Machine-learning estimates

ML-r2SCAN with hybrid band edges run on a-Al0.6Si0.4O1.7/SiGe3 heterojunction (remark: a learned potential made the glass; this method failed a lab check) finished: electron tunneling barrier = 3.1 eV
ML-r2SCAN+rVV10 run on NpNbAg6Se6S2 (R3) (remark: without LO-TO splitting) finished: ω_max(Γ) = 357 1/cm
an ML model of a dielectric-dependent hybrid with spin–orbit coupling run on β-AlGaO3/β-Al0.5Sc0.5GaO3 heterostructure, strained to β-Al0.75Ga1.25O3 (−201) (remark: this method failed a lab check) finished: band offset CBM(β-Al0.5Sc0.5GaO3) − CBM(β-AlGaO3) = -0.1 eV
ML-DFT-r2SCAN run on trigonal beryllium molybdate (P3121, #152) finished: bulk modulus = 16 GPa
ML-DFT-r2SCAN run on amorphous Al46Te30S24 (remark: a learned potential made the glass) finished: static dielectric constant = 11
ML-r2SCAN+rVV10 run on amorphous Hf52Al48 oxynitride with 18% N (remark: a learned potential made the glass) finished: formation energy per atom (E_form) = -3.1 eV atom⁻¹
ML-r2SCAN with HSE06 band edges run on orthorhombic WAu2S3O11 (Imm2, #44), Sm-on-Au substitution (remark: further charges may be stable; 4f levels left out) finished: (0/+) level relative to the valence band maximum = 1.6 eV
ML-DFT-PBEsol run on hexagonal Hf4SbC2(10-10) surface (P63/mmc, #194) finished: workfunction = 3.9 eV
ML-HSE06 with spin–orbit coupling run on AlAsP (P fraction 0.25)/InP heterostructure, strained to AlAs0.6875Sb0.3125 (110) (remark: this method failed a lab check) finished: band offset VBM(AlAs0.75P0.25) − VBM(InP) = -0.1 eV
ML-DFT-HSE06 run on orthorhombic gadolinium aluminate (Pnma, #62), O monovacancy (remark: further charges may be stable) finished: acceptor ionization energy (−/0) = 6.3 eV
ML-DFT-r2SCAN run on orthorhombic Pt11Al6(141) surface (Imm2, #44) finished: specific surface energy = 1.7 J m-2
ML-r2SCAN+rVV10 run on Cd(10-10)–single-layer InSe interface finished: rigid work of separation = 0.3 J m-2